Machine-learning estimates, not calculations

{"compound": "AgInS₂(101)/HgCdTe₂(100) [zincblende (110)]", "method": "ML-estimated r2SCAN+rVV10", "work of separation [J m-2]": 0.6}
{"compound": "tetragonal ZrO₂(100)/PrAlO₃(011̄2)", "method": "ML-estimated r2SCAN+rVV10", "work of separation [J m-2]": 1.9}
{"compound": "HgCdTe₂(112) [zincblende (110)]/RbHoSe₂(101̄4)", "method": "ML-estimated r2SCAN+rVV10", "work of separation [J m-2]": 0.4}
{"compound": "Bi₂O₃(010)/OsSb₂(010)", "method": "ML-estimated r2SCAN+rVV10", "work of separation [J m-2]": 0.3}